Estimated by a model fitted to DFT

* monoclinic niobium diantimonide (10-1) on cubic niobium-tin(100): estimated r2SCAN+rVV10 work of separation 2.4 J/m²